Sr6SnO8 in #225 by ML-r²SCAN => m_e* 0.42 m₀
FrPaTe3 in #225 by ML-r²SCAN+rVV10 => m_e* 5.8 m₀